Estimates for ideal, clean interfaces

Task: estimate the surrogate r2SCAN+rVV10 result for cubic Mo3Ge(100) grown on cubic MgTe2(100) (remark: this method failed a lab check: work of separation).
Answer: ideal work of separation 2.37 J/m²

Task: estimate the surrogate r2SCAN+rVV10 result for tetragonal Fe2B(211) grown on body-centered cubic Ta(100).
Answer: ideal work of separation 4.85 J/m²

Q: What does surrogate r2SCAN+rVV10 give for scheelite-structured HfGeO4(001) covered by Sr(001) (remark: this method failed a lab check: a work of adhesion's change between two substrates)?
A: The ideal work of separation is 2.23 J/m².

Task: estimate the surrogate r2SCAN+rVV10 result for monoclinic CoGe(001) grown on PbFCl-type LaSF(001) (remark: this method failed a lab check: work of separation).
Answer: ideal work of separation 1.58 J/m²

Q: What does surrogate r2SCAN+rVV10 give for Re-terminated rhenium diboride-structured ReB2(0001) covered by K(110) (remark: this method has passed no lab check, and failed one on pairs that react)?
A: The ideal work of separation is 1.1 J/m².

Q: What does surrogate r2SCAN+rVV10 give for cubic AcH2(110) grown on stannite-type Cu2CdGeTe4(001) (remark: this method failed a lab check: work of separation)?
A: The ideal work of separation is 1.59 J/m².

Q: What does surrogate r2SCAN+rVV10 give for cubic ZnS(111)A grown on tetragonal BaSe3(100)?
A: The ideal work of separation is 0.65 J/m².

Task: estimate the surrogate r2SCAN+rVV10 result for tetragonal Nb3B2(111) grown on tetragonal AgAlSe2(110) (remark: this method failed a lab check: work of separation).
Answer: ideal work of separation 2.63 J/m²

Q: What does surrogate r2SCAN+rVV10 give for orthorhombic LaYO3(001) grown on stannite-type Cu2CdGeTe4(110)?
A: The ideal work of separation is 0.97 J/m².

Q: What does surrogate r2SCAN+rVV10 give for tetragonal CuAu(101) grown on tetragonal MnIr(110)?
A: The ideal work of separation is 3.34 J/m².

Task: estimate the surrogate r2SCAN+rVV10 result for cubic LaMg2(100) grown on hexagonal BaAgP(10-10) (remark: this method failed a lab check: work of separation).
Answer: ideal work of separation 1.48 J/m²

Task: estimate the surrogate r2SCAN+rVV10 result for cubic Ba3SnO(111) grown on trigonal TiTe2(0001).
Answer: ideal work of separation 1.34 J/m²

Task: estimate the surrogate r2SCAN+rVV10 result for orthorhombic Ca3GeO(110) grown on low-temperature CrI3(0001).
Answer: ideal work of separation 0.69 J/m²

Task: estimate the surrogate r2SCAN+rVV10 result for hexagonal ScB2(0001) grown on cubic Nb3Ge(111).
Answer: ideal work of separation 6.04 J/m²

Task: estimate the surrogate r2SCAN+rVV10 result for tetragonal TiGa3(101) grown on monoclinic TaTe2(20-1).
Answer: ideal work of separation 1.02 J/m²

Task: estimate the surrogate r2SCAN+rVV10 result for cubic RhSi(100) grown on tetragonal TiAl3(112).
Answer: ideal work of separation 2.87 J/m²